Machine-learning estimates, not calculations

surrogate HSE06 run on germanium, As_Ge-F_Ge pair finished: binding energy of the complex formed via As_Ge(+1) + F_Ge(+1) → As_Ge–F_Ge(+2) = 0.8 eV
ML-HSE06 run on β-Ga2O3, Mo at a Ga site next to a F_i interstitial finished: binding energy (positive if they attract) (Mo_Ga(+1) + F_i(-1) → Mo_Ga–F_i(0)) = 0.76 eV
ML-estimated HSE06 run on Sc2O3 in Ia-3, Nb_Sc + V_Sc complex, q = -2, bixbyite finished: hopping barrier for long-range diffusion = 3.21 eV
ML-predicted HSE06 run on monoclinic HfO2, niobium atom occupying a hafnium site paired with niobium substituting for hafnium finished: fixed-charge binding energy for Nb_Hf(+1) + Nb_Hf(+1) → Nb_Hf–Nb_Hf(+2) = -0.13 eV
ML-HSE06 run on zinc-blende GaAs, interstitial F atom in the first coordination shell of the V_Ga defect (remark: shallow levels aren't counted) finished: thermodynamic charge transition level (+1/0) from the valence band = 0.02 eV
ML-estimated HSE06 run on Hf0.5Zr0.5O2 in hafnia's polar orthorhombic form, with Hf and Zr in alternate (001) planes, O_i defect immediately neighbouring an extra Be atom between lattice sites (remark: shallow levels aren't counted) finished: ε(-2/-4) above the valence band maximum = 5.47 eV
ML-estimated r2SCAN run on rhombohedral YOF, interstitial Ca atoms with charge +2 finished: migration barrier = 1.89 eV
ML-HSE06 run on ZrO2, +1 state of Ga on interstitial sites, tetragonal finished: migration barrier = 1.55 eV
surrogate HSE06 run on Si in Fd-3m, H_Si bound to a nearest-neighbour Si vacancy [-1], diamond-cubic finished: hopping barrier for long-range diffusion = 1.9 eV
surrogate HSE06 run on wurtzite ZnO in P63mc, Cu on Zn's site next to Hf on Zn's site finished: stabilization energy of the pair in Cu_Zn(0) + Hf_Zn(+2) + e⁻ → Cu_Zn–Hf_Zn(+1) = 0.81 eV
ML-estimated HSE06 run on 4H-SiC, H_i interstitial beside Al in place of one C atom (remark: shallow levels aren't counted) finished: ε(+1/0) − E_V = 0.75 eV
surrogate r2SCAN run on SnO2 in P42/mnm, +3 state of substitutional I on the O sublattice diffusing with a O vacancy, rutile finished: long-range migration barrier = 2.42 eV
ML-estimated r2SCAN run on Al2O3, interstitially diffusing Cu [+2], θ-phase finished: diffusion barrier = 0.49 eV
estimated HSE06 run on α-quartz SiO2 in P3221, Nb replacing a Si atom next to a F interstitial (remark: shallow levels aren't counted) finished: -1/-2 level relative to the VBM = 6.96 eV
estimated r2SCAN run on NiSi, N_Ni + V_Ni complex, orthorhombic finished: activation energy for migration = 2.17 eV
ML-estimated HSE06 run on wurtzite GaN in P63mc, Si substituting for N in the first coordination shell of one Sc atom in place of a host Ga atom (remark: shallow levels aren't counted) finished: transition level above valence band (+3/+1) = 0.57 eV